Output of a DFT surrogate for materials that may not exist (not calculations)

According to an ML model of a dielectric-dependent hybrid+SOC, the interface of K<sub>0.5</sub>Na<sub>0.5</sub>Ta<sub>0.5</sub>Sb<sub>0.5</sub>O<sub>3</sub> with PbHf<sub>x</sub>Sn<sub>1−x</sub>O<sub>3</sub> (x = 0.5) on a (001) LaScO<sub>3</sub> substrate (remark: this method failed a lab check) has an electron barrier from the first layer into the second of -0.3 eV.
According to an ML model of a learned potential, amorphous Ge30Se43Te27 has a density of 4.5 g/cm³.
At the ML-HSE06 level, N on O's site in Zn2V2O7 (space group C2/c) (remark: further charges may be stable) shows a transition level above valence band (+1/0) of 1.0 eV.
At the ML-r²SCAN+U level, NaLiCr2Fe8O16 (space group Cc) shows a hole mass of 6 m_e.
According to ML-r²SCAN, nitrogen in aluminum at 400 K has a free energy of segregation to grain boundaries of -0.4 eV.
According to ML-r²SCAN+U and HSE06, ZnFeTi(AsO4)3 (space group R3c) has a static permittivity of 13.
At the ML-r²SCAN with HSE06 band edges level, Hf3Ge2 on α-Ga2O3(0001) (remark: this method failed a lab check) shows an electron barrier of 0.1 eV.
According to ML-r²SCAN, BaZnP2 (space group I4/mmm) has an estimated band gap of 0.0 eV.
At the ML-HSE06 level, the (01-12) face of TlRhGeS<sub>4</sub> (space group R-3) (from the bulk band edges) shows an ionization energy of 6.0 eV.
According to ML-r²SCAN+rVV10, amorphous silicon phosphorus calcium oxynitride (P/(Si+P+Ca) = 0.38, Ca/(Si+P+Ca) = 0.13, N/(N+O) = 0.42) (remark: a learned potential made the glass) has a Young's modulus of 113 GPa.
At the ML-HSE06 level, ThSbTe (space group P4/nmm) shows an estimated band gap of 0.0 eV.
At the ML-r²SCAN level, BaPb/a-HfO<sub>2</sub> (remark: a learned potential made the glass) shows a unrelaxed work of separation of 1.9 J/m².